At the ML-r2SCAN+rVV10 level, K2CuAuBr6 (I4/mmm) shows an electron band mass of 0.235 m_e.

At the ML-r2SCAN+U level, Mg3Fe2WO9 (P-3m1, No. 164) shows an electron band mass of 3.8 m_e.